Please note that all values here are machine-learned estimates of the indicated method's results, not actual calculations or measurements. Some random noise has been added.

The short answer is that the ML-estimated r2SCAN segregation energy (final minus initial energy as the dopant leaves the semiconductor interior for the best interface site) for the Ti2N/Si(001) heterointerface hosting Ge on a host lattice site (remark: an idealized interface) is -0.2 eV.
With ML-estimated r2SCAN, the interface segregation energy (lowest-energy interface site minus semiconductor bulk site) for Sb at a site normally held by Ge at an interface site in the Ir2Si (Co2Si type)/Ge(110) stack (remark: an idealized interface) is about -1.3 eV.
System: the Ag_i defect at the buried interface of Mo2C-covered Si(110) (remark: an idealized interface); functional: ML-estimated r2SCAN; best-site segregation energy: -1.50 eV.
We consider an interface between AuCu and Ge(001) containing a single Sc interstitial (remark: an idealized interface), for which the ML-estimated r2SCAN best-site segregation energy is -2.4 eV.
Checked the ML-estimated r2SCAN best-site segregation energy (interface minus semiconductor interior) for one In atom in place of a host Si atom at the Eu/SiGe(001) interface (remark: an idealized interface) and got about -0.9 eV.
Using ML-estimated r2SCAN, we find that the interfacial dopant segregation energy for the ErS (relaxed from COD 1527342)/Si(111) interface with an extra N atom between lattice sites (remark: an idealized interface) is -1.96 eV.
Within the ML-estimated r2SCAN approximation, the energy of segregation (dopant at the optimal interface site minus dopant in the semiconductor) for the Ca/SiGe(110) heterointerface hosting an extra vanadium atom between lattice sites (remark: an idealized interface) takes the value -0.48 eV.
Within ML-estimated r2SCAN, the bulk-to-interface transfer energy (dopant energy at the best interface site minus that in the semiconductor) for the amorphous HfO2/Si(001) interface with a single vanadium interstitial (remark: an idealized interface; a learned potential made the glass) comes to about -0.02 eV.
In the ML-estimated r2SCAN description of an interstitial S atom sitting between the amorphous SnO2 film and the Si(001) surface (remark: an idealized interface; a learned potential made the glass), the segregation energy per dopant atom is about -2.3 eV.
For the segregation energy per dopant atom for Ag at an interstitial site at the plane of contact between Hf3Si2 (U3Si2 type) and Si(001) (remark: an idealized interface), the ML-estimated r2SCAN value is about -1.9 eV.
Method: ML-estimated r2SCAN; property: interface segregation energy (referenced to the dopant inside the semiconductor, negative if the best interface site attracts it); structure: the Pt2Si/Si(111) interface with a single Pd interstitial (remark: an idealized interface); value: -1.3 eV.
System: the Hf3Rh5/Ge(001) heterointerface hosting a single Ag interstitial (remark: an idealized interface); functional: ML-estimated r2SCAN; segregation energy (negative when the best interface site is more stable than a site inside the semiconductor): -2.2 eV.
